crystalline VWC2 on amorphous Al2O3
functional: ML-DFT-r2SCAN
remark: a learned potential made the glass
unrelaxed Wad: 0.9 J m-2

PtSi3 in contact with a-ZrO2
functional: ML-DFT-r2SCAN
remark: a learned potential made the glass
unrelaxed Wad: 2.3 J m-2

largely disordered SnBe in contact with a-ZrO2, with 2 O/nm² at the interface
functional: ML-DFT-r2SCAN
remark: a learned potential made the glass
unrelaxed Wad: 3.0 J m-2

crystalline Mo3V on amorphous HfO2 with 4.5 O/nm² between them
functional: ML-DFT-r2SCAN
remark: a learned potential made the glass
unrelaxed Wad: 2.9 J m-2

AlCu on amorphous Al2O3
functional: ML-DFT-r2SCAN
remark: a learned potential made the glass
unrelaxed Wad: 1.4 J m-2

Sc3Ti in contact with a-SiO2
functional: ML-DFT-r2SCAN
remark: a learned potential made the glass
unrelaxed Wad: 4.0 J m-2

BiTi in contact with a-SiO2
functional: ML-DFT-r2SCAN
remark: a learned potential made the glass
unrelaxed Wad: 0.1 J m-2

Co3Au in contact with a-HfO2
functional: ML-DFT-r2SCAN
remark: a learned potential made the glass
unrelaxed Wad: 1.1 J m-2

crystalline Ti3ZrN4 in contact with a-HfO2, with 4.5 O/nm² at the interface
functional: ML-DFT-r2SCAN
remark: a learned potential made the glass
unrelaxed Wad: 4.6 J m-2

Nb3Ni in contact with a-HfO2, with 2 O/nm² at the interface
functional: ML-DFT-r2SCAN
remark: a learned potential made the glass
unrelaxed Wad: 3.2 J m-2

Ta3Zr in contact with a-HfO2
functional: ML-DFT-r2SCAN
remark: a learned potential made the glass
unrelaxed Wad: 3.4 J m-2

V3Cu in contact with a-HfSiO4
functional: ML-DFT-r2SCAN
remark: a learned potential made the glass
unrelaxed Wad: 1.6 J m-2